Estimated by a model fitted to DFT

With ML-predicted r2SCAN+rVV10, we obtain for the YNi2(100)/CaGe2O5(10-1) interface (remark: this method failed a lab check: work of separation) a work of separation of 2.88 J/m².

With ML-predicted r2SCAN+rVV10, we obtain for the MnBi(10-10)/Sc3InN(110) interface a work of separation of 1.95 J/m².

With ML-predicted r2SCAN+rVV10, we obtain for R-3c Ni3C(01-12) on I4/mcm Ir3Si(101) a work of separation of 4.44 J/m².

Calculations on La(001) on Ga-ended Ti2GaC(0001) (211 MAX structure) with ML-predicted r2SCAN+rVV10 (remark: this method has passed no lab check, and failed one on pairs that react) yield a work of separation of 2.42 J/m².